formula & theory & remark & density ρ [g/cc] \\
\hline
amorphous Ti38Ta22Ni21W19 oxide & ML-r2SCAN+rVV10 & a learned potential made the glass & 5.8 \\
a-HfTi & ML-r2SCAN+rVV10 & a learned potential made the glass & 9.3 \\
amorphous zirconium-lanthanum-phosphorus (60 at.% Zr, 26 at.% La and 14 at.% P) & ML-r2SCAN & a learned potential made the glass & 6.3 \\
melt-quenched amorphous germanium-selenium-sulfur (23 at.% Ge, 14 at.% Se and 63 at.% S) & ML-r2SCAN+rVV10 & a learned potential made the glass & 2.8 \\